Output of a DFT surrogate for possibly hypothetical materials

Task: estimate the ML-RPBE result for the (210) surface of PtCu3N [Pm-3m].
Answer: oxygen adsorption energy calculated with the RPBE functional 0.74 eV

Q: What does an ML model of the study of adsorption in HSE06+D4 (starting from r2SCAN+rVV10's structures) give for a PbRuO$_{4}$(010) slab [Cmmm, No. 65]?
A: The oxygen adsorption energy E$_{ads}$ at the HSE06-D4 level is 3.18 eV.

Q: What does ML-RPBE give for the (010) surface of TiGaSi [Cmcm]?
A: The nitrogen adsorption energy calculated with the RPBE functional is -0.35 eV.

Q: What does ML-RPBE give for a (112)-oriented ErIr2GeIn surface [Cmcm]?
A: The oxygen adsorption energy calculated with the RPBE functional is -0.40 eV.